Estimated by a model fitted to DFT

{"compound": "gallium nitride (GaN)", "system": "substitutional P impurity at the N site next to a Ga-on-N antisite defect (P_N–Ga_N)", "method": "estimated HSE06", "remark": "shallow levels aren't counted", "(-1/-2) charge transition level above the VBM [eV]": 3.09}
{"compound": "gallium arsenide (GaAs)", "system": "substitutional S impurity at the As site next to a substitutional Li impurity at the Ga site (S_As–Li_Ga)", "method": "surrogate HSE06", "remark": "shallow levels aren't counted", "(0/-1) charge transition level above the VBM [eV]": 0.04}
{"compound": "monoclinic zirconia", "system": "substitutional P impurity at the Zr site next to a substitutional Ge impurity at the Zr site (P_Zr–Ge_Zr)", "method": "ML-predicted HSE06", "remark": "shallow levels aren't counted", "(+1/-1) charge transition level above the VBM [eV]": 3.56}
{"compound": "monoclinic gallium oxide", "system": "substitutional Mo impurity at the Ga site next to a substitutional La impurity at the Ga site (Mo_Ga–La_Ga)", "method": "ML-predicted HSE06", "remark": "shallow levels aren't counted", "(+1/0) charge transition level above the VBM [eV]": 3.16}
{"compound": "orthorhombic hafnium oxide (HfO2)", "space_group": "Pca2_1", "system": "substitutional Ti impurity at the Hf site next to a substitutional Se impurity at the O site (Ti_Hf–Se_O)", "method": "ML-estimated HSE06", "remark": "shallow levels aren't counted", "(+4/+2) charge transition level above the VBM [eV]": 1.25}
{"compound": "α-alumina", "system": "substitutional Sn impurity at the Al site next to a substitutional F impurity at the O site (Sn_Al–F_O)", "method": "estimated HSE06", "remark": "shallow levels aren't counted", "(-2/-4) charge transition level above the VBM [eV]": 8.02}
{"compound": "quartz-type germanium dioxide", "system": "substitutional P impurity at the O site next to a substitutional Li impurity at the Ge site (P_O–Li_Ge)", "method": "ML-predicted HSE06", "remark": "shallow levels aren't counted", "(0/-1) charge transition level above the VBM [eV]": 3.49}
{"compound": "indium phosphide (InP)", "system": "interstitial vanadium atom next to a substitutional S impurity at the P site", "method": "ML-HSE06", "remark": "shallow levels aren't counted", "(+3/+2) charge transition level above the VBM [eV]": 0.26}